Q: What does ML-HSE06 give for AcTa7O19 (P321)?
A: The predicted energy band gap is 4.70 eV.

Task: estimate the ML-r2SCAN result for a Mg3Zr gate electrode on amorphous Al2O3 (remark: a learned potential made the glass).
Answer: work of adhesion Wad for rigid separation 1.62 J/m2

Q: What does ML-r2SCAN give for the (114) Bi2ZnSr surface (I4/mmm, #139)?
A: The surface energy per unit area is 0.50 J/m2.

Q: What does ML-r2SCAN+rVV10 give for the (10-14) surface of RbLaSe2 (R-3m)?
A: The ionization potential (IP) is 4.77 eV.

Q: What does ML-r2SCAN+rVV10 give for P2/c ScTaO4(010) on Fm-3m Mg2Si(110) (remark: this method failed a lab check)?
A: The ideal work of separation is 0.91 J/m2.

Task: estimate the ML-r2SCAN result for Pt with V in solid solution (700 K).
Answer: ΔG_seg at grain boundaries 0.01 eV

Q: What does ML-r2SCAN give for Ca3Pd2Sb3 (Cmcm)?
A: The intrinsic resistivity at 300 K is 47 micro-ohm cm.

Q: What does ML-r2SCAN+rVV10 give for AlPTe2S2 (P1, #1)?
A: The conduction-band effective mass is 0.57 m₀.

Q: What does ML-r2SCAN+rVV10 with HSE06 band edges give for monolayer HfS2 on RuAl(110) (remark: this method failed a lab check)?
A: The n-type barrier height is 0.46 eV.

Q: What does ML-r2SCAN+U give for Co2La2SrSi3O12 (I4_1/acd, #142)?
A: The compression modulus is 147 GPa.

Task: estimate the ML-PBEsol result for Pd9Ni2MgTe2 (P4/mmm, #123).
Answer: shear modulus G 50 GPa

Q: What does ML-r2SCAN+rVV10 give for scheelite-type ZrGeO4(001)/triclinic HfZrO4(001) [baddeleyite (001)] (remark: this method failed a lab check)?
A: The ideal work of separation is 3.01 J/m2.